a-As₃₃Se₆₇ / ML-r2SCAN+D3 (remark: a learned potential made the glass) / formation energy: 0.0 eV/atom
Mg₂ZrNi (space group No. 123) / ML-r2SCAN meta-GGA / elastic shear modulus: 38 GPa
AlAs/ZnSe (substrate: Si₀.₆₂₅Ge₀.₃₇₅(110)) / ML-HSE06 + SOC (remark: this method failed a lab check) / conduction-band offset (ZnSe minus AlAs): 0.0 eV
Mn5La6Cu (space group Immm) / ML-r2SCAN meta-GGA / plasma frequency ωp: 2.6 eV
Hg₀.₅Zn₀.₃₇₅Mg₀.₁₂₅S/CdS (substrate: GaAs(001)) / ML-HSE06 + SOC (remark: this method failed a lab check) / valence-band offset (Hg₀.₅Zn₀.₃₇₅Mg₀.₁₂₅S minus CdS): 0.2 eV
Mn₂Au (001) on a BaHBr (101) substrate / ML-r2SCAN+rVV10 (remark: this method failed a lab check) / ideal work of separation: 0.8 J/m^2
TlMnScTe₃ (space group No. 63) / ML-r2SCAN+rVV10 / bulk elastic modulus: 27 GPa
Si23H12TeS2 (space group C2) / ML-r2SCAN+rVV10 / mh*: 1.1 m0
Hf₅Si₃ (0001) on a BeSe (110) substrate, lattice match 2 / ML-r2SCAN+rVV10 (remark: this method failed a lab check) / ideal work of separation: 1.6 J/m^2
amorphous Si64Al20P16 oxide / ML-r2SCAN with HSE06's shift (remark: a learned potential made the glass; this method failed a lab check) / predicted optical band gap (Tauc): 7.3 eV
Cu₃IrAl₂ (space group No. 161) / ML-r2SCAN meta-GGA / formation energy: -0.4 eV/atom
Li₃PbSb₃Te₇ (space group No. 146) / ML-HSE06 hybrid DFT / predicted energy band gap: 1.1 eV
InTl₂N₃ (space group No. 36) / ML-HSE06+D3 / formation energy: 0.3 eV/atom
a-(Nb₂O₅)₀.₃₃(In₂O₃)₀.₂₈₇(GeO₂)₀.₂₆₁(Al₂O₃)₀.₁₂₂ / ML-r2SCAN+rVV10 (remark: a learned potential made the glass) / elastic modulus: 91 GPa
Sb₃IrPd₃ (space group No. 12) / ML-r2SCAN meta-GGA / bulk elastic modulus: 131 GPa
Li₂MnTiO₄ (space group No. 74) / ML-r2SCAN+U and HSE06 / ion-clamped dielectric constant: 4.5